Values estimated by a neural network for materials that may not exist (not first-principles results).

ML-r²SCAN gives PtTi4N3 in R-3m a predicted E_g of 0.00 eV.
ML-r2SCAN+U predicts that bismuth iron molybdate in C2/c (remark: without LO-TO splitting) has a highest Γ-point phonon frequency of 902 1/cm.
an ML model of the study of a defect (r2SCAN+rVV10, against HSE06's band edges, with one trapped carrier's self-interaction removed) predicts that Si on As's site in As2Se3 in P21/c (remark: further charges may be stable) has a defect formation energy for a midgap Fermi level, minimized over the allowed atomic chemical potentials of 1.32 eV.
ML-r²SCAN predicts that BiCuO(NbO4) in P-1 has a hole effective mass m_p* of 8.7 m_0.
an ML model of the study of adsorption in HSE06 (starting from r2SCAN's structures) gives the Zn5Rh (0001) surface in P-62m an adsorption energy E_ads of H at the HSE06 level of -0.16 eV.
ML-PBEsol+SOC predicts that VWPt14 in P4/mmm has a room-temperature resistivity of 32.0 uOhm cm.
ML-r²SCAN gives a-SiO2/(Mg,Sc)O_x/a-HfO2 (Mg:Sc = 50:50 in the interlayer) (remark: a learned potential made the glass; this method failed a lab check; the HfO2 is largely crystalline) a V_t shift of -0.256 V.
ML-r²SCAN gives Sm3Si2O8Cl in C2/c a hole effective mass m_p* of 4.6 m_0.